Estimates only: a machine-learned model predicted what each named method would give, and no value below is a calculation or measurement. Some random noise has been added.

Method: ML-predicted HSE06; property: pair binding energy (positive = bound) for neutral pair from neutral constituents; structure: the O–Ti complex (Oᵢ–Tiᵢ) in wurtzite zinc monoxide (P6₃mc); value: 4.6 eV.
In ML-predicted HSE06, the association energy (> 0 is attractive) for neutral defects associated with the (Hf_i–O_i) defect complex in cubic In2O3 is 4.2 eV.
With exchange and correlation described by ML-predicted HSE06, the binding energy of the complex (neutral defects, > 0 is attractive) for the Au–Nb complex (Au$_{\mathrm{i}}$–Nb$_{\mathrm{i}}$) in bixbyite indium sesquioxide (Ia$\bar{3}$) is about 1.12 eV.
Q: What is the ML-predicted HSE06 binding energy (positive if they attract) (between neutral defects) for a pair made of a Zr atom occupying a Zn lattice site and a La atom occupying a Zn lattice site (Zr_Zn–La_Zn) in zinc-blende ZnS (No. 216)? A: about 0.2 eV.
Method: ML-predicted HSE06; property: Eb (positive if bound) for neutral defects; structure: a pair made of the titanium interstitial and an arsenic atom occupying an oxygen lattice site in alpha-aluminum oxide (R-3c); value: 5.6 eV.
The ML-predicted HSE06 number for the binding energy E_b for neutral pair from neutral constituents (positive = bound) of the S_{i}-C_{La} associate in rhombohedral LaAlO3 (R-3c) is 7.17 eV.
In the ML-predicted HSE06 description of Sb on S's site next to vanadium on W's site in 2H-WS2 (P63/mmc), the binding energy for neutral defects (isolated defects minus complex) is 0.14 eV.
As for 1L-WSe2 containing P occupying one Se site and Cr at a site normally held by W as nearest neighbours, the neutral-pair binding energy (positive when the pair is more stable than its separate neutral parts) with ML-predicted HSE06 comes out at 0.74 eV.
Estimated defect-defect binding energy for substitutional Re on the W site in the first coordination shell of a single Li adatom in 1L-WS2 (remark: all defects neutral) (ML-predicted HSE06): about 1.56 eV.
With the ML-predicted HSE06 functional, the binding energy (positive if they attract) (between neutral defects) for H on the N site adjacent to O on the N site in 2H-aluminum nitride works out to 3.0 eV.
The ML-predicted HSE06 functional places the association energy (neutral pair from neutral constituents, isolated defects minus complex) for C on O's site next to interstitial Fe in cubic Sc2O3 (Ia-3) at 4.6 eV.
Note that the ML-predicted HSE06 E_bind (neutral defects, isolated defects minus complex) for substitutional Mg on the Zn site paired with substitutional Sc on the Zn site in Te1 Zn1 (F4̄3m, No. 216) is 0.6 eV.
The ML-predicted HSE06 result for the neutral-pair binding energy (positive when the pair is more stable than its separate neutral parts) of substitutional Ge on the Mo site next to a single Sb atom replacing Mo in 1L-MoSe2 is about 0.82 eV.
With exchange and correlation described by ML-predicted HSE06, the binding energy (positive if they attract) (between neutral defects) for an interstitial Ag atom paired with a C-for-O substitution ($\mathrm{Ag_{i}}$–$\mathrm{C_{O}}$) in θ-aluminium oxide (C2/m, #12) is 3.1 eV.
Result for a single C adatom next to an added Na atom on top of the layer in 1L-MoSe2, ML-predicted HSE06 level, binding energy (cost of moving the two defects far apart, all species neutral): 2.18 eV.
Question: For the (C$_\text{O}$–C$_\text{O}$) defect complex in cubic yttrium oxide (Ia-3, cubic), what is the complex binding energy for neutral defects (positive if bound) in ML-predicted HSE06? Answer: 4.4 eV.
